Surrogate-model predictions

Q: What does estimated HSE06 give for a single I atom replacing O and C occupying one Al site side by side in alpha-Al2O3 in R-3c (remark: shallow levels aren't counted)?
A: The CBM-referenced depth of ε(+2/+1) is 3.93 eV.

Q: What does ML-HSE06 give for Re on Ga's site next to a vacancy of N in wurtzite GaN (remark: shallow levels aren't counted)?
A: The transition level below conduction band (+1/0) is 1.04 eV.